Q: What does ML-r²SCAN+rVV10 with HSE06 band edges give for YSb (100) on a ZnTe (100) substrate (remark: this method failed a lab check)?
A: The E_c − E_F at the interface is 1.52 eV.